LuGdTeO6 in P4_2nm (temperature: 300) was studied in ML-r2SCAN, where its mean lattice thermal conductivity with one isotope of each element at 300 K by the Boltzmann equation in r2SCAN equals 8.1 W/(m K).

In2Ga6Se15O in P2_1 (temperature: 300) was studied in ML-r2SCAN+rVV10, where its mean lattice thermal conductivity with one isotope of each element at 300 K by the Boltzmann equation in r2SCAN equals 1.31 W/(m K).

ordered Mg0.5Zn0.5Al2As2Te in Pmn2_1 (temperature: 300 K) was studied in ML-r2SCAN+rVV10, where its isotopically pure lattice thermal conductivity equals 14.1 W/(m K).

PbBe2(PO4)2 in P21/c (temperature: 300) was studied in ML-r2SCAN, where its mean lattice thermal conductivity with one isotope of each element at 300 K by the Boltzmann equation in r2SCAN equals 2.05 W/(m K).

In3AsSe6 in P-1 was studied in ML-r2SCAN+rVV10, where its mean lattice thermal conductivity with one isotope of each element at 300 K by the Boltzmann equation in r2SCAN equals 0.91 W/(m K).

Within ML-r2SCAN, YSc17Ir6O36 in P1 (temperature: 300 K) is found to have an isotopically pure lattice thermal conductivity of 6.7 W/(m K).

Within ML-r2SCAN, ordered Mg0.25Cd0.25Zn0.5Se in I-4 (temperature: 300 K) is found to have an isotopically pure lattice thermal conductivity of 7.2 W/(m K).

Within ML-r2SCAN+U, NpScCo2O7 in P21/c (at 300 K) is found to have an isotopically pure lattice thermal conductivity of 5.0 W/(m K).

Within ML-r2SCAN+rVV10, ThSiC2 in P21/c is found to have a mean lattice thermal conductivity with one isotope of each element at 300 K by the Boltzmann equation in r2SCAN of 5.7 W/(m K).

Within ML-r2SCAN, C10H7NS in P-1 is found to have a mean lattice thermal conductivity with one isotope of each element at 300 K by the Boltzmann equation in r2SCAN of 1.72 W/(m K).

Within ML-r2SCAN+rVV10, Li2GdSe3 in R-3m (temperature: 300 K) is found to have an isotopically pure lattice thermal conductivity of 1.87 W/(m K).

Within ML-r2SCAN, BaMn2O4 in Pbcm is found to have a mean lattice thermal conductivity with one isotope of each element at 300 K by the Boltzmann equation in r2SCAN of 5.8 W/(m K).

K3Au3Ga2 in R-3m (temperature: 300 K) was studied in ML-r2SCAN+rVV10, where its isotopically pure lattice thermal conductivity equals 0.48 W/(m K).

Within ML-r2SCAN, Rb3BTe3 in P21/c is found to have a mean lattice thermal conductivity with one isotope of each element at 300 K by the Boltzmann equation in r2SCAN of 0.288 W/(m K).

Within ML-r2SCAN, MgSiSbP in Cc (temperature: 300) is found to have a mean lattice thermal conductivity with one isotope of each element at 300 K by the Boltzmann equation in r2SCAN of 12.0 W/(m K).

Within ML-r2SCAN, Rb2SnO3 in R3m is found to have a mean lattice thermal conductivity with one isotope of each element at 300 K by the Boltzmann equation in r2SCAN of 1.19 W/(m K).

LiMn3Ge2O6 in R-3c (temperature: 300) was studied in ML-r2SCAN, where its mean lattice thermal conductivity with one isotope of each element at 300 K by the Boltzmann equation in r2SCAN equals 3.00 W/(m K).

Within ML-r2SCAN, Rb4Zn3H10 in Cmce (temperature: 300 K) is found to have an isotopically pure lattice thermal conductivity of 0.91 W/(m K).

Within ML-r2SCAN, La2FeO4 in Pnma is found to have a mean lattice thermal conductivity with one isotope of each element at 300 K by the Boltzmann equation in r2SCAN of 2.84 W/(m K).

Within ML-r2SCAN+rVV10, In15As9RuSeS10 in P-1 is found to have a mean lattice thermal conductivity with one isotope of each element at 300 K by the Boltzmann equation in r2SCAN of 3.4 W/(m K).

Within ML-r2SCAN, KSnSb in P6_3mc (temperature: 300) is found to have a mean lattice thermal conductivity with one isotope of each element at 300 K by the Boltzmann equation in r2SCAN of 2.28 W/(m K).

Cd14Ga7Bi11Te43S5 in R3 (temperature: 300) was studied in ML-r2SCAN+rVV10, where its mean lattice thermal conductivity with one isotope of each element at 300 K by the Boltzmann equation in r2SCAN equals 0.58 W/(m K).

Within ML-r2SCAN+rVV10, CaSn2Bi2S6 in R-3m is found to have a mean lattice thermal conductivity with one isotope of each element at 300 K by the Boltzmann equation in r2SCAN of 1.59 W/(m K).

Within ML-r2SCAN+U, LiMoO2 in Fd-3m (temperature: 300 K) is found to have an isotopically pure lattice thermal conductivity of 5.3 W/(m K).